# Neural-network predictions (not first-principles results)

HfPt3 on InAlAs2(001) by ML-r²SCAN -> interfacial energy 1.06 J m-2
Cu2Sb/β-Ga2O3(001) interface by ML-r²SCAN -> interfacial energy 1.38 J m-2
TiRe/GaSb(110) interface by ML-r²SCAN -> interfacial energy 0.46 J m-2
Ta3B4 on BeTe(110) by ML-r²SCAN -> interfacial energy 1.91 J m-2
VNi2Ga on 3C-SiC(110) by ML-r²SCAN -> interfacial energy 1.85 J m-2
ScSe on α-Ga2O3(0001) by ML-r²SCAN -> interfacial energy -3.77 J m-2
Rh2Si/ZnSe(110) interface by ML-r²SCAN -> interfacial energy 1.35 J m-2
V3Pt/GaP(001) interface by ML-r²SCAN -> interfacial energy 0.69 J m-2